Estimates, from a fitted model

compound | ML-estimated electronic dielectric constant
O3PbTi0.86Zr0.14 = 5.8
As1.7V0.3Sn3O8 = 3.92
CoTaO4 = 5.5
BaMgGeSe4 = 5.3
MoCrPrO6 = 4.72
InSr4CN5 = 4.77
PbBr4 = 4.84
CaAs2O4 (Fd-3m, cubic) = 3.42
Na0.1K0.9Br = 2.36
Y3CsO5 = 3.65
B0.96Au0.04 = 8.4
AlSe = 6.3
LiTaGeS5 = 7.3
BAgS2 = 6.3
YClS = 4.17
Zr0.84Y0.16O1.9 = 4.63
La2SrO4 = 4.16
Rb2GeTe3 = 5.2
Cd0.2Mn2.8O4 = 5.5
Pt3Fe2O8 = 8.5
BaAg2SnS2Se1.25Te0.75 = 6.8
Sr2CaCl2O2 = 3.17
In0.58Ga0.42N = 6.0
BiSbSe2S = 18.0
Sn4TeSe3 = 28.0
KLa3IrBr6 = 5.5
CoMnPb2O6 = 7.1
PbGeSeO6 = 4.31
Y6ErNb2AlO17 = 4.11
SnCl3 = 3.64
GaKS2 = 4.07
In2Y2H5IO12 = 3.33